Sr4Hf3UN8 in R-3m, No. 166
functional: ML-DFT (r2SCAN)
largest principal value of ωp: 2.69 eV

Cr2Ni5Mo2 in P3m1, No. 156
functional: ML-DFT (r2SCAN)
largest principal value of ωp: 2.67 eV

Mn2Ag3BTeMo3 in P6/mmm, No. 191
functional: ML-DFT (r2SCAN)
largest principal value of ωp: 3.34 eV

Tb2Ir3Ge5 in Ibam, No. 72
functional: ML-DFT (r2SCAN)
largest principal value of ωp: 2.80 eV

Nd3Pd5Sn5 in C2/m, No. 12
functional: ML-DFT (r2SCAN)
largest principal value of ωp: 3.83 eV

Ca4PtAl in C2/c, No. 15
functional: ML-DFT (r2SCAN)
largest principal value of ωp: 2.94 eV

Ba5Zn2In9Mo in P63mc, No. 186
functional: ML-DFT (r2SCAN)
largest principal value of ωp: 2.01 eV

Sc4Rh2CuAl in R-3m, No. 166
functional: ML-DFT (r2SCAN)
largest principal value of ωp: 4.37 eV